Values estimated by a neural network:

We ran ML-r2SCAN+rVV10 with HSE06 band edges on Ho₂O₂Se(011̄1) on a bismuth telluride (0001) substrate (remark: 4f levels left out) and found that its valence band offset ΔEv (positive if lower in the substrate) is 0.18 eV.

When CaZrS3 [Pnma] is calculated with ML-r2SCAN+rVV10, the isotope-pure κph at T = 300 K, averaged over directions (BTE, r2SCAN) is 2.56 W/m-K.

When H migration by the vacancy mechanism in Pr(HF)(GeF4)2F [P21/m] (charge: 1, path: the easiest) is calculated with ML-r2SCAN on a learned potential's paths, the migration energy ΔEm is 1.15 eV.

We ran ML-r²SCAN on CaGa₂Cu₄PIr₂ [I4̄] and found that its shear modulus G is 48.2 GPa.

When the In₀.₃₇₅Ga₀.₆₂₅As₀.₄₃₇₅Sb₀.₅₆₂₅–In₀.₆₂₅Al₀.₃₇₅As heterointerface (substrate: In₀.₈₇₅Ga₀.₁₂₅As₀.₈₁₂₅P₀.₁₈₇₅(001)) is calculated with ML-HSE06+SOC (remark: this method failed a lab check), the valence band offset ΔEv (positive if lower in the second layer) is 0.65 eV.

We ran ML-r2SCAN+rVV10 with HSE06 band edges on a Sᵢ center in Ga₄GeS₄ [I4̄] (at the defect's most favorable μ limit) (remark: further charges may be stable) and found that its formation energy (EF = Eg/2) is 2.51 eV.

We ran ML-r2SCAN+rVV10 on the (0001) surface of SrZrTe2 [P63/mmc] and found that its work function Φ is 3.03 eV.

When amorphous Ga47Al30Ca23 oxynitride with 50% N is calculated with ML-r2SCAN with HSE06's shift (remark: a learned potential made the glass; this method failed a lab check), the estimated Tauc gap is 3.23 eV.

When the In₀.₃₁₂₅Ga₀.₆₈₇₅P–Al₀.₈₇₅Ga₀.₁₂₅As heterointerface (substrate: Al₀.₀₆₂₅Ga₀.₉₃₇₅As₀.₄₃₇₅P₀.₅₆₂₅(001)) is calculated with ML-HSE06+SOC (remark: this method failed a lab check), the conduction band offset ΔEc (positive if lower in the first layer) is -0.31 eV.

When LiTlMoO₄ [Cm] (at T = 300 K) is calculated with ML-r²SCAN, the phonon thermal conductivity of the isotopically pure crystal is 0.77 W/m-K.

We ran ML-r2SCAN with HSE06 band edges on a Pd_O center in Ca₄Nb₂O₉ [P2₁/c] (at the defect's most favorable μ limit) (remark: further charges may be stable) and found that its formation energy (EF = Eg/2) is 2.58 eV.

We ran ML-r2SCAN+rVV10 on Hf₂In₂Mo₇O₂₈ [R3m] and found that its isotope-pure κph at T = 300 K, averaged over directions (BTE, r2SCAN) is 1.01 W/m-K.

When V₂Te₃Se [Pm] is calculated with ML-r2SCAN+rVV10, the ΔEf is -0.55 eV atom⁻¹.

We ran ML-r2SCAN+rVV10 on monolayer MoSSe (Se side down) on Cu3Au(111) and found that its unrelaxed work of separation W_sep is 0.75 J/m2.

When amorphous Ca60Al40 oxynitride with 37% N is calculated with ML-r²SCAN (remark: a learned potential made the glass), the zero-frequency dielectric constant is 13.3.

We ran ML-r²SCAN on ScTiTaO₆ [P4₂nm] and found that its effective hole mass is 1.91 m0.